Estimates, from a fitted model

# ML-estimated elastic constant C12 [GPa]; ML-estimated formation energy [eV per atom]; ML-estimated bulk modulus [GPa]; ML-estimated Debye temperature [K]
Ti0.93V0.07 = 84 0.00 105 353
Al0.05Ga0.95N (aluminum gallium nitride) = 129 -0.77 201 634
Si2Pd = 116 -0.33 139 353
DyVS4 = 26.3 -1.4 60 268
Rb2PPtBr7 = 11.5 -1.1 13.3 120
Ag0.96Zn0.04 intermetallic = 88 0.00 103 227
Ti0.2Nb0.8C0.91 (titanium niobium carbide) [Fm-3m, #225] = 129 -0.80 284 799
Ti0.9Sc0.1C0.91 (titanium scandium carbide) = 110 -1.0 232 899
Ag0.7Au0.3 intermetallic = 105 -0.04 124 211
TaTe3.88S0.12 [P4/mcc, #124] = 23.3 -0.30 43.8 170
Dy2Ti2Se7 = 38.9 -1.6 66 237
Dy6Ti7O23 = 126 -3.6 203 532
Y5Sn6 intermetallic = 38.9 -0.8 66 272
AuPO4 = 23.7 -1.5 26.8 233
Nb0.93Mo0.07 intermetallic = 132 -0.03 178 271
LaAlCo4 intermetallic = 95 -0.25 114 312